Crystal & Symmetry & System & Functional & Remark & Result \\
\hline
CdO homobilayer & - & - & ML-r2SCAN+rVV10 & this method failed a lab check & work of separation W_sep 0.398 J/m² \\
Si39C41 & I-4 & - & ML-r2SCAN & - & B0 230 GPa \\
rhombohedral Ga2O3(01-12)/cubic Ca3BiN(110) heterojunction & - & - & ML-r2SCAN+rVV10 with HSE06 band edges & - & valence band offset (film relative to the substrate) -4.41 eV \\
melt-quenched amorphous (Sc2O3)0.416(Al2O3)0.354(SiO2)0.23 & - & - & ML-r2SCAN & a learned potential made the glass & formation energy -3.34 eV atom⁻¹ \\
CsMnO(AsO4) & P-1, No. 2 & - & ML-r2SCAN+U & without LO-TO splitting & ω_max(Γ) 904 1/cm \\
NbRuSb & F-43m, No. 216 & tellurium on the antimony site & ML-r2SCAN with HSE06 band edges & further charges may be stable & ε(+/0) − Ev 1.00 eV \\
LaLuO3 & Pnma & La and Lu on each other's sites, charge: 0 & ML-r2SCAN & - & swap energy ΔE_swap for two nearby atoms 1.78 eV \\
melt-quenched amorphous (Ga2O3)0.353(TiO2)0.331(ZrO2)0.23(Lu2O3)0.086 & - & - & ML-r2SCAN+rVV10 & a learned potential made the glass & density (d) 5.51 g/cm^3 \\
CuCdCrS3 & Cm, No. 8 & - & ML-r2SCAN+rVV10 & - & CBM effective mass 1.70 mₑ \\
SnClF & Pna21 & (110) surface & ML-r2SCAN & - & specific surface energy 0.14 J/m² \\
Si0.75Sn0.25/Si0.40625Ge0.53125Sn0.0625 heterojunction, pseudomorphic on Si(001) & - & - & ML-HSE06 + SOC & this method failed a lab check & conduction band offset (second layer relative to the first layer) 0.18 eV \\
Mg2Ti5N4 & P-3m1, No. 164 & (0001) surface plane & an ML model of the study of adsorption in HSE06 (starting from r2SCAN's structures) & - & HSE06 adsorption energy of Cl -1.89 eV \\